Estimates, from a fitted model

Table. ML-estimated thermal conductivity λ [W/(m K)].
In5AgO8 is 6.6
Rb2CdGe3Se8 is 0.60
Na5CsSe3 is 1.50
Cu3NbS3.74Se0.26 is 3.31
RbSrF3 is 2.37
SrH2O2 is 8.1
MoBi14S24 is 0.80
GdKCl4 is 1.37